{"compound": "Li₃VO₄·8H₂O", "space_group": "P1", "method": "ML-r2SCAN+rVV10", "mean electron effective mass [m_e]": 23.1}
{"compound": "HgZnAs₄", "space_group": "Pc", "method": "ML-r2SCAN+rVV10", "mean electron effective mass [m_e]": 0.129}
{"compound": "BiSbS3", "space_group": "R3m", "method": "ML-r2SCAN+rVV10", "mean electron effective mass [m_e]": 0.273}
{"compound": "KNaHfTe₃", "space_group": "C2/c", "method": "ML-r2SCAN+rVV10", "mean electron effective mass [m_e]": 0.95}
{"compound": "Ca₂H₂SeSI₂", "space_group": "P-1", "method": "ML-r2SCAN+rVV10", "mean electron effective mass [m_e]": 0.92}
{"compound": "KTl3Be2F8", "space_group": "P-3m1", "method": "ML-DFT-r2SCAN", "mean electron effective mass [m_e]": 0.71}
{"compound": "CuRhSiS₄", "space_group": "Imma", "method": "ML-r2SCAN+rVV10", "mean electron effective mass [m_e]": 0.51}
{"compound": "RbMgScBr₆", "space_group": "P-31c", "method": "ML-r2SCAN+rVV10", "mean electron effective mass [m_e]": 19.2}
{"compound": "C₈H₁₆N₂NiCl₂", "space_group": "R3", "method": "ML-r2SCAN+rVV10", "mean electron effective mass [m_e]": 26.4}
{"compound": "Cs₂NaTl₂Cl₅F₄", "space_group": "P2₁", "method": "ML-DFT-r2SCAN", "mean electron effective mass [m_e]": 0.76}
{"compound": "Zn₂As₂O₇ (zinc pyroarsenate)", "space_group": "C2/m", "method": "ML-r2SCAN+U", "mean electron effective mass [m_e]": 0.33}
{"compound": "Na₂Ga₁₀SiTe₁₉", "space_group": "P2₁/c", "method": "ML-r2SCAN+rVV10", "mean electron effective mass [m_e]": 1.15}
{"compound": "RaBiBSe4", "space_group": "C2/m", "method": "ML-r2SCAN+rVV10", "mean electron effective mass [m_e]": 0.59}
{"compound": "Na₂PbO₃ (sodium metaplumbate)", "space_group": "C2/m", "method": "ML-DFT-r2SCAN", "mean electron effective mass [m_e]": 0.36}
{"compound": "C₈H₁₄O₂P₂", "space_group": "C2/c", "method": "ML-r2SCAN+rVV10", "mean electron effective mass [m_e]": 2.34}
{"compound": "ScH₉C₉N₇Cl₃", "space_group": "P-1", "method": "ML-r2SCAN+rVV10", "mean electron effective mass [m_e]": 8.1}
{"compound": "Ba₂YCoO₅", "space_group": "P2₁", "method": "ML-r2SCAN+U", "mean electron effective mass [m_e]": 36}
{"compound": "Cs₄BaTiHgS₆", "space_group": "Cc", "method": "ML-r2SCAN+rVV10", "mean electron effective mass [m_e]": 3.0}
{"compound": "C₁₃H₉N₄S₃", "space_group": "P-1", "method": "ML-r2SCAN+rVV10", "mean electron effective mass [m_e]": 5.1}
{"compound": "C₅H₄Br₁₃Cu₅N", "space_group": "P-1", "method": "ML-r2SCAN+rVV10", "mean electron effective mass [m_e]": 13.7}
{"compound": "NbVCr4O10", "space_group": "P-1", "method": "ML-r2SCAN+U", "mean electron effective mass [m_e]": 6.5}
{"compound": "K₂TeBr₆ (potassium hexabromotellurate(IV))", "space_group": "P2₁/c", "method": "ML-r2SCAN+rVV10", "mean electron effective mass [m_e]": 0.90}
{"compound": "CaIn₂Se₂", "space_group": "P6₃/mmc", "method": "ML-r2SCAN+rVV10", "mean electron effective mass [m_e]": 0.31}
{"compound": "TlIn₃P₄", "space_group": "P-43m", "method": "ML-r2SCAN+rVV10", "mean electron effective mass [m_e]": 0.066}
{"compound": "Cs4K3La2UMn2Se10", "space_group": "P-1", "method": "ML-r2SCAN+rVV10", "mean electron effective mass [m_e]": 3.9}
{"compound": "LiAlSiS₄", "space_group": "I-4", "method": "ML-r2SCAN+rVV10", "mean electron effective mass [m_e]": 0.72}
{"compound": "Li(NH₃)Cl (monoamminelithium chloride)", "space_group": "Cmc2₁", "method": "ML-r2SCAN+rVV10", "mean electron effective mass [m_e]": 0.49}
{"compound": "CsEuMo2O8", "space_group": "P4/nnc", "method": "ML-DFT-r2SCAN", "mean electron effective mass [m_e]": 32}
{"compound": "Se14H18BrIO3Zn", "space_group": "P-1", "method": "ML-r2SCAN+rVV10", "mean electron effective mass [m_e]": 1.68}
{"compound": "Eu(ClO₄)₃ (europium(III) perchlorate)", "space_group": "P6₃/m", "method": "ML-DFT-r2SCAN", "mean electron effective mass [m_e]": 16.1}
{"compound": "Na3CaNdAl2Cd3F20", "space_group": "R-3m", "method": "ML-DFT-r2SCAN", "mean electron effective mass [m_e]": 0.65}
{"compound": "Rb₂Mg₃H₈", "space_group": "C2/m", "method": "ML-DFT-r2SCAN", "mean electron effective mass [m_e]": 0.55}